Estimates for ideal, clean interfaces

Q: What does estimated r2SCAN+rVV10 give for YScO3(110) [Pnma]/ScAl3N4(010) [Cm] [wurtzite (11-20)]?
A: The work of separation is 2.6 J m-2.

Task: estimate the estimated r2SCAN+rVV10 result for TiO2(110) [P42/mnm]/MgAl2C2(0001) [P-3m1].
Answer: work of separation 1.1 J m-2